Crystal  Symmetry  Theory  ρ(300 K) [μΩ·cm]
TiCdC  P63/mmc  ML-DFT (r2SCAN)  12.7
AlZrN2  P4/mmm  ML-DFT (r2SCAN)  18.7
InAgAl  Cmcm  ML-DFT (r2SCAN)  10.2
Sc2Mg3Co2  Cmmm  ML-DFT (r2SCAN)  19.4
Sc6IrAg5  Fdd2  ML-DFT-PBEsol  52
AuGa  Pmmn  ML-DFT (r2SCAN)  14.3
Ca2Cu3Zn8Al6  R-3m  ML-DFT (r2SCAN)  14.8
Yb3MgSc6Ni8  P-62m  ML-DFT (r2SCAN)  47
Hf2Ni  I4/mcm  ML-DFT (r2SCAN)  98
CaAl2As2  I4/mmm  ML-DFT (r2SCAN)  41.6
Ce3PrSi32Ir14Au2  Amm2  ML-DFT (r2SCAN)  63
Al2Zn14HgRh7  P4/mmm  ML-DFT (r2SCAN)  14.2
MoMg5  P6322  ML-DFT (r2SCAN)  20.9
Nb3BN  R-3  ML-DFT (r2SCAN)  42.0
Hf5B6  Cmmm  ML-DFT (r2SCAN)  18.6
Ca3Al2Ga2  Immm  ML-DFT (r2SCAN)  47